Estimates for ideal, clean interfaces

La(111)/TiSi-ended Mn5Si3-structured Ti5Si3(10−11) interface | ML-estimated r²SCAN+rVV10 (remark: this method has passed no lab check, and failed one on pairs that react) | interface separation energy: 2.61 J/m^2
rhombohedral CaCN2(11-20) on an antifluorite K2Te(110) substrate | ML-estimated r²SCAN+rVV10 | work of separation per unit area: 0.69 J/m^2
face-centered cubic Pt(100) on an orthorhombic BaZnOS(010) substrate | ML-estimated r²SCAN+rVV10 (remark: this method failed a lab check: work of separation) | work of separation per unit area: 1.78 J/m^2
C49 ZrSi2(010) on a rhombohedral MoB2(10-14) substrate | ML-estimated r²SCAN+rVV10 | work of separation per unit area: 3.24 J/m^2
monoclinic Cu6Sn5(001) on a monoclinic Nb2Se(001) substrate | ML-estimated r²SCAN+rVV10 | work of separation per unit area: 1.23 J/m^2
NaCl-type NdSb(100) on a cubic BN(110) substrate | ML-estimated r²SCAN+rVV10 (remark: this method failed a lab check: work of separation) | work of separation per unit area: 0.65 J/m^2
CuAu-I-type MnPt(110) on a cubic BaO(100) substrate | ML-estimated r²SCAN+rVV10 (remark: this method failed a lab check: work of separation) | work of separation per unit area: 1.2 J/m^2
hexagonal Mo2GaC(0001) on an α-Ti3SiC2(10-12) substrate | ML-estimated r²SCAN+rVV10 | work of separation per unit area: 4.86 J/m^2
cubic YSe(100) on a tetragonal ZrAl3(001) substrate | ML-estimated r²SCAN+rVV10 | work of separation per unit area: 1.99 J/m^2
face-centered cubic Ag(111) on an α-Ta(111) substrate | ML-estimated r²SCAN+rVV10 | work of separation per unit area: 2.81 J/m^2
Fm-3m Ag(111) on Pnma MoGe2(101) | ML-estimated r²SCAN+rVV10 | work of separation per unit area: 2.01 J/m^2
orthorhombic As2O5(100) on a cubic Si(100) substrate | ML-estimated r²SCAN+rVV10 | work of separation per unit area: 2.73 J/m^2
B2 SmRh(110) on a D8m W5Si3(101) substrate | ML-estimated r²SCAN+rVV10 | work of separation per unit area: 3.6 J/m^2
rhombohedral NiS(11-20) on a cubic YSe(100) substrate | ML-estimated r²SCAN+rVV10 | work of separation per unit area: 1.93 J/m^2
hexagonal Tc(0001) on an orthorhombic BaPd(010) substrate | ML-estimated r²SCAN+rVV10 | work of separation per unit area: 1.92 J/m^2
Al3Sc(111)/MnP-structured NiSi(111) interface | ML-estimated r²SCAN+rVV10 (remark: this method has passed no lab check, and failed one on pairs that react) | interface separation energy: 2.85 J/m^2
Al(111)/zircon-structured ScPO4(100) interface | ML-estimated r²SCAN+rVV10 (remark: this method failed a lab check: a work of adhesion's change between two substrates) | interface separation energy: 0.49 J/m^2
CuZn(110)/HfO2(110) (polar orthorhombic hafnia type) interface | ML-estimated r²SCAN+rVV10 (remark: this method failed a lab check: a work of adhesion's change between two substrates) | interface separation energy: 1.34 J/m^2
Be(0001)/β-NaFeO2-structured LiGaO2(010) interface | ML-estimated r²SCAN+rVV10 (remark: this method failed a lab check: a work of adhesion's change between two substrates) | interface separation energy: 1.61 J/m^2
face-centered cubic Pt(110) on a CsCl-type VTc(100) substrate | ML-estimated r²SCAN+rVV10 | work of separation per unit area: 5.94 J/m^2
Al(001)/anti-CdI2-structured Nb2C(01−11) interface | ML-estimated r²SCAN+rVV10 (remark: this method has passed no lab check, and failed one on pairs that react) | interface separation energy: 3.16 J/m^2
rhombohedral Bi(01-15) on a rhombohedral YOF(0001) substrate | ML-estimated r²SCAN+rVV10 (remark: this method failed a lab check: work of separation) | work of separation per unit area: 0.19 J/m^2
B2 HoHg(111) on a cubic Ir(100) substrate | ML-estimated r²SCAN+rVV10 | work of separation per unit area: 4.44 J/m^2
Fm-3m Ca(100) on P-3m1 CaMg2As2(10-11) | ML-estimated r²SCAN+rVV10 (remark: this method failed a lab check: work of separation) | work of separation per unit area: 0.82 J/m^2
P63/mmc Ti2AlN(0001) on R-3m RbDyO2(0001) | ML-estimated r²SCAN+rVV10 (remark: this method failed a lab check: work of separation) | work of separation per unit area: 0.4 J/m^2
Mo(110) on TiAl-ended Ti3AlC(001) (antiperovskite structure) | ML-estimated r²SCAN+rVV10 (remark: this method has passed no lab check, and failed one on pairs that react) | interface separation energy: 3.86 J/m^2
Fm-3m Ir(110) on Fm-3m KI(100) | ML-estimated r²SCAN+rVV10 (remark: this method failed a lab check: work of separation) | work of separation per unit area: 0.73 J/m^2
Cr(110)/N-ended δ-MoN-structured MoN(11−20) interface | ML-estimated r²SCAN+rVV10 (remark: this method has passed no lab check, and failed one on pairs that react) | interface separation energy: 3.36 J/m^2
hexagonal MoC(10-10) on an orthorhombic perovskite BaTiO3(010) substrate | ML-estimated r²SCAN+rVV10 (remark: this method failed a lab check: work of separation) | work of separation per unit area: 1.27 J/m^2
Pm-3m AuZn(100) on Fm-3m MnS(100) | ML-estimated r²SCAN+rVV10 (remark: this method failed a lab check: work of separation) | work of separation per unit area: 1.12 J/m^2
cubic FeRh(100) on a cubic Tl2PtCl6(100) substrate | ML-estimated r²SCAN+rVV10 (remark: this method failed a lab check: work of separation) | work of separation per unit area: 2.06 J/m^2
rhombohedral BaTiO3(11-20) on a tetragonal Ba2ZnN2(001) substrate | ML-estimated r²SCAN+rVV10 | work of separation per unit area: 0.86 J/m^2